ML-r2SCAN+rVV10 with HSE06 band edges predicts that the rhombohedral Ba3Nb2O8(0001)/grossite CaAl4O7(11-1) heterointerface has a valence offset (film less substrate) of -0.67 eV.

ML-r2SCAN+rVV10 with HSE06 band edges predicts that the sillenite-type Bi12SiO20(100)/loellingite FeAs2(010) heterointerface has a valence offset (film less substrate) of -1.43 eV.

ML-r2SCAN+rVV10 with HSE06 band edges gives the cubic AlSb(110)/monoclinic B4C(010) heterointerface a valence offset (film less substrate) of 1.15 eV.

ML-r2SCAN+rVV10 with HSE06 band edges predicts that the orthorhombic InI(111)/cubic InP(111)B heterointerface has a valence offset (film less substrate) of 0.27 eV.

ML-r2SCAN+rVV10 with HSE06 band edges gives the orthorhombic InS(101)/cubic NaF(100) heterointerface a valence offset (film less substrate) of 4.39 eV.

ML-r2SCAN+rVV10 with HSE06 band edges gives the TiO2(101) [I4_1/amd]/tetragonal CuGaS2(110) heterointerface a valence offset (film less substrate) of -2.72 eV.

ML-r2SCAN+rVV10 with HSE06 band edges gives the cubic ZnTe(100)/hexagonal CrSi2(10-10) heterointerface a valence offset (film less substrate) of -0.37 eV.

ML-r2SCAN+rVV10 with HSE06 band edges predicts that the cubic Si(110)/monoclinic In6S7(101) heterointerface has a valence offset (film less substrate) of -0.13 eV.

ML-r2SCAN+rVV10 with HSE06 band edges gives Fm-3m ZrO2(110) on Pnma Ca2Ge(100), fit 2 a valence offset (film less substrate) of -4.42 eV.

ML-r2SCAN+rVV10 with HSE06 band edges gives the B1 LiF(100)/rhombohedral CaUO4(01-12) heterointerface a valence offset (film less substrate) of -2.34 eV.

ML-r2SCAN+rVV10 with HSE06 band edges gives the rhombohedral Sb2Te3(0001)/orthorhombic K2Se3(110) heterointerface a valence offset (film less substrate) of 0.36 eV.

ML-r2SCAN+rVV10 with HSE06 band edges gives the cubic CaS(100)/cubic PbS(110) heterointerface a valence offset (film less substrate) of -1.27 eV.

ML-r2SCAN+rVV10 with HSE06 band edges predicts that the cubic Cu3NbS4(110)/cubic Si(100) heterointerface, fit 2 has a valence offset (film less substrate) of -1.06 eV.

ML-r2SCAN+rVV10 with HSE06 band edges gives P4/nmm LaCuOS(001) on I-42m Cu2ZnGeSe4(001) a valence offset (film less substrate) of 0.02 eV.

ML-r2SCAN+rVV10 with HSE06 band edges predicts that Fm-3m SrO(100) on I-42d CuGaSe2(110) has a valence offset (film less substrate) of -1.42 eV.

ML-r2SCAN+rVV10 with HSE06 band edges gives the cubic CdTe(110)/rhombohedral GaBO3(10-11) heterointerface a valence offset (film less substrate) of 3.36 eV.

ML-r2SCAN+rVV10 with HSE06 band edges gives the rhombohedral NaLuS2(0001)/rhombohedral InSe(0001) heterointerface a valence offset (film less substrate) of 1.19 eV.

ML-r2SCAN+rVV10 with HSE06 band edges gives the anosovite-type Ta3N5(110)/rhombohedral BaTiO3(11-20) heterointerface a valence offset (film less substrate) of 2.10 eV.

ML-r2SCAN+rVV10 with HSE06 band edges gives I4/mmm Cs2HgO2(101) on Pnma Sb2S3(100) a valence offset (film less substrate) of 0.73 eV.

ML-r2SCAN+rVV10 with HSE06 band edges predicts that the rhombohedral KLaS2(0001)/trigonal Si3N4(10-10) heterointerface has a valence offset (film less substrate) of 0.20 eV.

ML-r2SCAN+rVV10 with HSE06 band edges predicts that P4/nmm BaHCl(001) on F-43m BN(110) has a valence offset (film less substrate) of 1.46 eV.

ML-r2SCAN+rVV10 with HSE06 band edges predicts that the monoclinic As2Te3(001)/LiN(112) [Immm] heterointerface has a valence offset (film less substrate) of 0.51 eV.

ML-r2SCAN+rVV10 with HSE06 band edges predicts that P63/mmc YCuO2(11-22) on Fm-3m BaTe(100) has a valence offset (film less substrate) of -0.90 eV.

ML-r2SCAN+rVV10 with HSE06 band edges gives the cubic CaS(100)/cubic BaF2(110) heterointerface a valence offset (film less substrate) of 4.89 eV.